Machine-learning estimates for real and hypothetical materials (not first-principles results).

[ML-r2SCAN+rVV10] monoclinic IrNi2Se6 (C2/m, #12): compression modulus = 56 GPa
[ML-r2SCAN+rVV10 with HSE06 band edges] hexagonal perovskite Ba5Nb4O15(0001) covered by orthorhombic Zr3AlN(010) (remark: this method failed a lab check): n-type barrier height = 0.36 eV
[ML-HSE06 with spin–orbit coupling] GaSb/In0.375Al0.625Sb on In0.25Al0.75Sb(001) (remark: this method failed a lab check): valence band offset (GaSb relative to In0.375Al0.625Sb) = 0.35 eV
[ML-hybrid DFT (HSE06)] IrV3O9 (P-1): high-frequency dielectric constant = 5.78
[ML-r2SCAN and r2SCAN+rVV10] rhombohedral ordered Sr0.875Ca0.125CdSbF (R3, #146): high-frequency dielectric constant = 8.2
[ML-r2SCAN+rVV10] Ba3Se2S (Immm), at 300 K: k_L (no isotope scattering) = 5.5 W/mK
[ML-r2SCAN+U] orthorhombic AlGaF5 (Immm, #71): average electron effective mass = 1.01 m_e
[ML-r2SCAN+U] triclinic MnZnP2O7 (P-1, #2), temperature: 300 K: k_L (no isotope scattering) = 2.56 W/mK
[ML-HSE06 on a learned potential's paths] BeInPSe (R3m), Se migration by the interstitial mechanism, path: the easiest: migration energy ΔE_m = 0.56 eV
[ML-DFT (r2SCAN)] monoclinic CdTiGe3O9 (C2, #5): high-frequency dielectric constant = 3.94
[ML-DFT (r2SCAN)] tetragonal Pt3SrAs(100) (I4mm, #107): vacuum work function = 4.00 eV
[ML-r2SCAN+D3] As22Sb20Se58 glass (remark: a learned potential made the glass): predicted band gap excluding tail states = 1.55 eV